Formula & Space group & Theory & Lowest Drude plasma frequency [eV] \\
\hline
tetragonal GdMnP$_2$ & P4/nmm, tetragonal & ML-DFT-r2SCAN & 0.90 \\
orthorhombic UTi$_3$AlSi$_6$Au$_5$ & Cmcm, orthorhombic & ML-DFT-r2SCAN & 1.42 \\
trigonal Sc$_3$ZrZn$_8$ & P3m1, trigonal & ML-DFT-r2SCAN & 2.66 \\
YLa8Pt4 & C2/m & ML-DFT-r2SCAN & 1.79 \\
tetragonal CaLa$_2$Ga$_3$ & P4/mmm, tetragonal & ML-DFT-r2SCAN & 3.32 \\
tetragonal Al$_2$YSn & I4/mmm, tetragonal & ML-DFT-r2SCAN & 5.08 \\
orthorhombic Y$_6$Ni$_2$Pd & Immm, orthorhombic & ML-DFT-r2SCAN & 1.42 \\
tetragonal TbFeSi & P4/nmm, tetragonal & ML-DFT-r2SCAN & 1.95 \\
orthorhombic La$_3$Sn$_2$Se & Fddd, orthorhombic & ML-r2SCAN+rVV10 & 1.82 \\
tetragonal Zn$_5$Hf$_3$ & I4/mcm, tetragonal & ML-DFT-r2SCAN & 2.31 \\
BaCa5 & C2/m & ML-DFT-r2SCAN & 2.28 \\
monoclinic La$_6$Mn$_2$AsSe$_3$ & C2/m, monoclinic & ML-r2SCAN+rVV10 & 1.11 \\
BMnP2 & P4/mmm & ML-DFT-r2SCAN & 3.07 \\
monoclinic ZnAu$_6$Al & C2/m, monoclinic & ML-DFT-r2SCAN & 6.82 \\
La2Pd2Sb & P4/mbm & ML-DFT-r2SCAN & 2.98 \\
Cu2AgAl3 & P4/mmm & ML-DFT-r2SCAN & 6.03 \\
Cu3PdPt2S6 & C2 & ML-DFT-r2SCAN & 1.31 \\
hexagonal Y$_2$Co$_{12}$Si$_7$ & P$\bar{6}$, hexagonal & ML-DFT-r2SCAN & 1.30 \\
orthorhombic SrFe$_2$PAs & Cmcm, orthorhombic & ML-DFT-r2SCAN & 0.52 \\
tetragonal TiPd$_3$Cu$_4$ & I4/mmm, tetragonal & ML-DFT-r2SCAN & 2.83 \\
orthorhombic Ca$_5$ZrNi$_6$ & Immm, orthorhombic & ML-DFT-r2SCAN & 3.02 \\
tetragonal Ho$_2$Au$_4$Zn$_3$Sb & P$\bar{4}$m2, tetragonal & ML-DFT-r2SCAN & 3.11 \\
CoPd3Cu2 & P4/mmm & ML-DFT-r2SCAN & 5.26 \\
orthorhombic Cr$_7$Ge & Pmma, orthorhombic & ML-DFT-r2SCAN & 1.39 \\
hexagonal PrSc$_2$Ni$_{16}$As$_9$ & P6/mmm, hexagonal & ML-DFT-r2SCAN & 1.80 \\
monoclinic RhPtSn$_6$ & C2/m, monoclinic & ML-r2SCAN+rVV10 & 3.39 \\
Ca6PdAu2 & Pnnm & ML-DFT-r2SCAN & 2.28 \\
monoclinic Ca$_3$Pt$_2$Sb$_4$ & C2/m, monoclinic & ML-r2SCAN+rVV10 & 1.92 \\
tetragonal Ta$_3$Fe$_{10}$Co$_5$Rh$_2$ & I4mm, tetragonal & ML-DFT-r2SCAN & 2.29 \\
Zn4V5 & I4/mmm & ML-DFT-r2SCAN & 1.67 \\
La8CoGa2 & P21/m & ML-DFT-r2SCAN & 1.69 \\
orthorhombic Hf$_4$Ni$_3$Sn & Pmm2, orthorhombic & ML-DFT-r2SCAN & 2.24 \\